Surrogate-model predictions

surrogate r²SCAN+rVV10 run on film of cubic TaC(100) on cubic Laves phase MgCu2(100) finished: interfacial work of separation = 2.2 J m-2
surrogate r²SCAN+rVV10 run on film of hexagonal Sr(10-10) on orthorhombic Cs2P3(111) (remark: this method failed a lab check: work of separation) finished: interfacial work of separation = 0.5 J m-2
surrogate r²SCAN+rVV10 run on Rh(111)/MoN(10−10) (δ-MoN type) interface (remark: this method has passed no lab check, and failed one on pairs that react) finished: interfacial work of separation = 3.4 J m-2
surrogate r²SCAN+rVV10 run on film of cubic Cu3Au(100) on hexagonal Mg(0001) finished: interfacial work of separation = 2.5 J m-2
surrogate r²SCAN+rVV10 run on film of full-Heusler Co2FeAl(110) on tetragonal LaOBr(001) (remark: this method failed a lab check: work of separation) finished: interfacial work of separation = 0.4 J m-2
surrogate r²SCAN+rVV10 run on Im-3m Mo(110) on Cmcm Sr2Ta2O7(010) (remark: this method failed a lab check: work of separation) finished: interfacial work of separation = 1.1 J m-2
surrogate r²SCAN+rVV10 run on film of tetragonal Pd4S(001) on tetragonal Ni2B(110) finished: interfacial work of separation = 4.3 J m-2
surrogate r²SCAN+rVV10 run on film of cubic YPd3(110) on hexagonal Co(10-11) finished: interfacial work of separation = 3.1 J m-2
surrogate r²SCAN+rVV10 run on film of D03 LaMg3(111) on cubic PdCu3(111) finished: interfacial work of separation = 3 J m-2
surrogate r²SCAN+rVV10 run on I222 Ag2BaSnS4(100) on Fm-3m Na2Se(111) finished: interfacial work of separation = 0.3 J m-2
surrogate r²SCAN+rVV10 run on Rh(001)/MoO3(100) (molybdite type) interface (remark: this method failed a lab check: a work of adhesion's change between two substrates) finished: interfacial work of separation = 1.3 J m-2
surrogate r²SCAN+rVV10 run on film of orthorhombic BiTi8O7(010) on tetragonal ZrAl3(001) finished: interfacial work of separation = 2 J m-2